Compound & Symmetry & Theory & Remark & Result \\
\hline
cubic RuMg & Pm$\bar{3}$m & ML-r²SCAN & without LO-TO splitting & highest Γ-point phonon frequency 281 cm⁻¹ \\
tetragonal AgLaOS(001) with a tetragonal NaMgAs(001) overlayer & - & ML-r2SCAN+rVV10 & this method failed a lab check & work of separation W$_{sep}$ 1.17 J m⁻² \\
La$_2$Er$_4$CuSbS$_{11}$ & Pnma, No. 62 & ML-HSE06 & 4f levels left out & predicted bandgap 1.66 eV \\
CdTe/Cd$_{0.8125}$Zn$_{0.1875}$Te, coherently strained to (110)-oriented CdSe$_{0.6875}$Te$_{0.3125}$ & - & ML-HSE06 with spin–orbit coupling & this method failed a lab check & E$_c$(Zn$_{0.1875}$Cd$_{0.8125}$Te) - E$_c$(CdTe) 0.06 eV \\